* ZrMo2(100) (Fd-3m)/Bi12GeO20(100) (I23) interface: ML-r2SCAN+rVV10 with HSE06 band edges (remark: this method failed a lab check) n-type SBH 0.8 eV